Estimated by a model fitted to DFT

| crystal | case | theory | association energy (Be_Hf• + Ca_Hf× → (Be_Hf–Ca_Hf)•, > 0 is attractive) [eV] |
|---|---|---|---|
| monoclinic HfO2 | beryllium at the hafnium position complexed with calcium at the hafnium position | ML-predicted HSE06 | 1.53 |